formula, space group, method, remark, estimated energy gap [eV]
TiSnO4, P21/c, ML-HSE06, -, 3.55
Bi2SeO6, Aea2, ML-HSE06, -, 3.53
triclinic Nd₂MoO₄(SeO₃)₂, P1̄, ML-HSE06, 4f levels left out, 4.51
orthorhombic CuAlZrS₄, Imma, ML-HSE06, -, 0.80
orthorhombic CaRh₂O₄, Cmcm, ML-HSE06, -, 2.38
orthorhombic PbCuScSe₂S, Cmcm, ML-HSEsol, -, 1.69
triclinic Ga₃S₈, P1̄, ML-HSE06, -, 2.48
triclinic B₁₆H₁₅AgCl₃NO₂, P1̄, ML-HSE06, -, 4.57
rhombohedral TePt₂S₆, R3, ML-HSE06, -, 0.98
tetragonal K₂CaH₂F₂, I4/mmm, ML-HSE06, -, 5.11
monoclinic Zr₃Ti₄Al₂P₆O₂₉, P2₁, ML-HSE06, -, 2.35
hexagonal KTaW₆Se₁₄, P6̄, ML-HSE06, -, 1.75
cubic Ca₂La₆YbSi₂Te₇, Fm3̄m, ML-HSE06, -, 0.00
Rb14NaMn7Ag2Pb7Cl47, C2/c, ML-HSE06, -, 1.47
orthorhombic BaSrSn₂Au₄O₈, I222, ML-HSE06, -, 1.81
monoclinic Tl₂Re₃P₂H₅Se₈, P2₁, ML-HSE06, -, 1.95